Compound, Symmetry, System, Functional, Remark, Result
amorphous Y90Fe10 oxide, -, -, ML-r2SCAN+rVV10, a learned potential made the glass, elastic modulus 111 GPa
Ti2Ga in contact with GaAs(110), -, -, ML-r2SCAN with HSE06 band edges, this method failed a lab check, Schottky barrier height for electrons 0.43 eV
NaPrSeS, "P4/mmm, #123", "vacancy on the sulfur sublattice, at the allowed chemical potentials that minimize its formation energy", ML-r2SCAN+rVV10 with HSE06 band edges, further charges may be stable, formation energy with the Fermi level at midgap -0.55 eV
Sc4Mg3Cu, P4/mmm, -, ML-DFT-PBEsol, -, bulk elastic modulus 57 GPa
Ga0.6875Al0.3125As/ZnTe heterostructure on GaAs(001), -, -, ML-HSE06 + SOC, this method failed a lab check, conduction-band offset (second layer minus the first layer) 0.38 eV
CaRu4Ga6, "P-6m2, #187", -, ML-DFT-r2SCAN, -, G-modulus 45.7 GPa
FeCo4, C2/m, (100) surface, ML-DFT-r2SCAN, -, work function Φ 4.32 eV
NbPtSi in contact with BeTe(110), -, -, ML-r2SCAN with HSE06 band edges, this method failed a lab check, Schottky barrier height for electrons 1.84 eV
BaSnO3/SrGe0.75Zr0.25O3 heterostructure on Ba0.5Pb0.5TiO3(001), -, -, an ML model of a dielectric-dependent hybrid + SOC, this method failed a lab check, conduction-band offset (second layer minus the first layer) 1.62 eV
Fm-3m SrTe(100) on R-3m AgInO2(01-12), -, -, ML-r2SCAN+rVV10 with HSE06 band edges, -, valence-band offset (film minus the substrate) 1.17 eV
"a-SiScTaOxNy (Si:Sc:Ta = 56:24:20, O:N = 80:20)", -, -, an ML model of a learned potential, -, ρ 3.95 g/cm^3
Nb4S3Cl12O, "P2, #3", -, ML-r2SCAN+rVV10, -, conduction-band effective mass 11.3 mₑ
TiCoP, "P-62m, #189", -, ML-DFT-r2SCAN, without LO-TO splitting, maximum zone-center phonon frequency (no LO-TO splitting) 425 1/cm
Cu(001) coating on SiO2(0001) (quartz structure), -, -, ML-r2SCAN+rVV10, this method failed a lab check, work of separation W_sep 0.32 J/m2
ScAlN2(010) [wurtzite (10-10)] covered by AlInAs2(112) [zincblende (110)], -, -, ML-r2SCAN+rVV10 with HSE06 band edges, -, valence-band offset (film minus the substrate) 1.66 eV
B10Mo6Ta78Ti6 metallic glass, -, -, ML-DFT-r2SCAN, a learned potential made the glass, ΔE_f 0.06 eV per atom
Ce2BiO6, "I4/mmm, #139", "neutral vacancy on the oxygen sublattice, O-rich regime", ML-DFT-r2SCAN, -, energy of formation 0.85 eV
Hf3Zr5O15, R3m, -, "ML-r2SCAN, without spin-orbit coupling, over all directions", -, conduction-band effective mass 3.3 mₑ
GaSi3N5, P21, -, ML-DFT-r2SCAN, -, formation energy from the elements -1.07 eV per atom
Eu3NaN, Pm-3m, (310) surface, ML-DFT-r2SCAN, -, E_surf 0.54 J/m2
a-Al0.71Zn0.15Sr0.14O1.355, -, -, ML-r2SCAN+rVV10, a learned potential made the glass, ρ 3.58 g/cm^3
MnCoRh3Pb, "P-6m2, #187", -, ML-DFT-r2SCAN, -, mean linear CTE at 300 K 12.6 ppm/K
vanadium(V) oxide arsenate (VAsO5), "C2/c, #15", -, ML-DFT-r2SCAN, -, mean linear CTE at 300 K 10.5 ppm/K
BaSc2F8, C2/m, (001) surface, ML-DFT-r2SCAN, -, E_surf 0.48 J/m2